Crystal & Space group & Method & Estimated band gap [eV] \\
\hline
orthorhombic Na₂Ag₅Zn₅ & #47 & ML-r2SCAN meta-GGA & 0.0 \\